Crystal & Space group & Case & Theory & Remark & Result \\
\hline
In₀.₂₅Al₀.₇₅As₀.₃₇₅Sb₀.₆₂₅/InAs₁₋ₓPₓ (x = 0.3125) on GaSb(110) & - & - & ML-HSE06+SOC & this method failed a lab check & hole barrier from the first layer into the second 0.23 eV \\
tetragonal Na₄ThMo₄O₁₆ & I4₁/a, no. 88 & (103) surface plane & ML-r2SCAN+rVV10 & - & ionization energy 7.11 eV \\
RbTl2TaSe4 & I-42m & - & ML-r2SCAN+rVV10 & - & mean electron effective mass 1.18 m_e \\
tetragonal Pt₇InSb₂ & I4/mmm, no. 139 & (100) surface plane & ML-r2SCAN+rVV10 & - & work function 4.99 eV \\